A fitted model's guesses for real and hypothetical materials.

Q: What does ML-r²SCAN give for a dilute Sc solute in Rh [Im-3m]?
A: The solution energy relative to the elemental solute is -2.51 eV.

Q: What does ML-r²SCAN give for silicon dissolved at low concentration in γ-nickel?
A: The solution energy relative to the elemental solute is -1.53 eV.

Task: estimate the ML-r²SCAN result for lanthanum dissolved at low concentration in W (wolfram) [Im-3m, cubic].
Answer: solution energy relative to the elemental solute 4.82 eV